Estimates, from a fitted model

# ML-estimated band gap [eV]; ML-estimated thermal conductivity k [W/(m K)]; ML-estimated formation enthalpy [eV/atom]; ML-estimated hardness [gigapascals]; ML-estimated rigidity modulus [GPa]
Tl2Si2Se5 [Pna21] is 2.0 0.57 -0.54 1.01 9.5
Ba2As1.17Sb0.83S5 is 1.9 0.71 -1.24 1.20 17.0
CsSrSiO3F is 6.7 1.17 -3.24 4.58 30.0
GaP0.21As0.79 is 1.7 12.8 -0.44 7.1 48.1
RbI0.9Br0.1 is 5.7 1.49 -1.74 0.095 5.2
Cu0.01Bi2Te2Se0.95S0.05 is 0.29 0.77 -0.21 0.95 18.9
SrPd(SO3)2 is 2.5 2.56 -1.76 3.50 16.4
Se8O is 1.9 0.99 -0.08 0.96 9.1
Al0.1B0.9N [P63mc] is 6.1 47.8 -1.30 30.9 187
Cu2.06Zn1.02Ge0.57Si0.41S1.6Se2.4 is 1.9 1.55 -0.53 3.55 30.6
Ba2HfGa4Ag2S11 is 2.7 0.54 -1.27 3.42 21.3
Na6HoB3O9 is 5.2 1.96 -2.59 4.03 30.8
EuGd2GeS6 is 2.0 1.28 -1.83 3.26 29.8
Zn3Te2PH3S11 is 2.5 1.03 -0.38 1.90 12.4
MgAg2GeSe4 [I-4] is 1.8 0.54 -0.54 1.82 14.4
CuSc(PSe3)2 is 1.5 3.29 -0.64 2.00 15.8
SrLa2O4 is 5.0 1.91 -3.52 5.5 48.1
KPd2Cl5 is 1.9 1.51 -1.08 1.23 7.5
Cd0.4Ca0.6O is 3.8 4.73 -2.50 5.1 64
CsZrPO5 is 5.3 2.21 -3.09 6.0 45.4
CdIn4As4S is 0.59 4.82 -0.37 3.00 25.2
NaVNiO4 is 2.2 3.75 -2.08 5.7 43.9
Nd2Sn2S7 is 1.5 1.06 -1.40 3.14 32.9
Ag3SeO4F is 2.5 1.05 -0.71 1.16 7.5
CdBr1.9Cl0.1 is 4.6 1.17 -1.11 0.382 10.0
GaP0.9Sb0.1 is 2.0 23.0 -0.47 8.3 52
Hf0.7Pt0.3Te3 is 0.19 1.04 -0.62 1.76 20.1
Cs4HgBr6 is 3.8 0.343 -1.69 0.407 5.2
CaGdBaO3 [Cmcm] is 2.5 4.04 -3.17 6.2 58
Cu2NCl is 2.0 2.27 0.01 1.69 16.8
Sm2CuS4 is 1.8 1.26 -1.83 3.62 35.0
SrCuYSe3 is 2.1 1.39 -1.76 2.28 26.7